A fitted model's guesses for materials that may not exist.

When triclinic intermetallic CoNi3 in No. 2 is calculated with ML-r²SCAN, the shear modulus is 99 GPa.
When Ba20As5Pd3Pt2 in P3 is calculated with ML-r²SCAN, the shear modulus is 8.9 GPa.
We ran ML-r²SCAN on triclinic As10K2Na2P2Si11Sn in No. 1 and found that its shear modulus is 17.1 GPa.
We ran ML-r²SCAN+U+rVV10 on monoclinic Mn2PdO6 (manganese palladium oxide) in No. 12 and found that its shear modulus is 50 GPa.
When trigonal Ra3Co2H12 (radium cobalt hydride) in No. 164 is calculated with ML-r²SCAN, the shear modulus is 19.8 GPa.
When tetragonal Ru2TiAlSi (ruthenium titanium aluminum silicide) in No. 107 is calculated with ML-r²SCAN, the shear modulus is 112 GPa.
We ran ML-r²SCAN+rVV10 on AlSnS2 in P3m1 and found that its shear modulus is 16.3 GPa.
We ran ML-r²SCAN on monoclinic YW2O6 (yttrium tungsten oxide) in No. 12 and found that its shear modulus is 68 GPa.
When monoclinic K2O15Se2W2Zr in No. 6 is calculated with ML-r²SCAN, the shear modulus is 33.1 GPa.
We ran ML-r²SCAN+U on Ni2O3 in R-3 and found that its shear modulus is 99 GPa.
We ran ML-GGA-PBEsol on hexagonal LaAuAs (lanthanum gold arsenide) in No. 194 and found that its shear modulus is 43.3 GPa.
We ran ML-r²SCAN+rVV10 on monoclinic BaS11SbSiSn6 in No. 4 and found that its shear modulus is 14.5 GPa.
When tetragonal BaLuSeSn2Y in No. 119 is calculated with ML-r²SCAN+rVV10, the shear modulus is 31.7 GPa.
We ran ML-r²SCAN+U on triclinic Fe4KO12Si3 in No. 2 and found that its shear modulus is 49 GPa.
When Cr3TiTe8 in R-3m is calculated with ML-r²SCAN+rVV10, the shear modulus is 12.0 GPa.
We ran ML-r²SCAN on trigonal intermetallic Li3YCu8 in No. 156 and found that its shear modulus is 34.7 GPa.